{"compound": "a-Hf0.52B0.34Ti0.14Ox", "method": "ML-r2SCAN+rVV10", "remark": "a learned potential made the glass", "gravimetric density [g/cm³]": 6.56}